Estimates, from a fitted model

# ML-estimated transverse sound velocity [km/s]; ML-estimated coefficient of thermal conductivity [W/mK]; ML-estimated Young modulus [GPa]; ML-estimated average volume per atom [Å³]
NiAs3, 2.83 16 141 17.6
Ce5Ir2N7, 2.86 5.3 208 14.1
CrAg0.97Cs0.03Te2, 1.58 0.60 48.1 25
Rb6BaO4, 1.65 1.0 30.0 25
V2GaZr, 2.91 17 151 16.3
Fm-3m Na0.92Rb0.08Cl, 2.47 3.6 33.1 24
Ti0.19Nb0.81GaSb, 2.94 12 174 18.9
CsSi4, 3.06 13 76 25
K3Ga3SnV2O13, 2.81 1.6 79 14.8
Ba0.92Ni4Sb3.29Sn8.71, 2.30 19 105 23
Ti2AlC0.26N0.74, 5.3 26 288 13.1
GaHoGe2, 2.31 21 103 19.7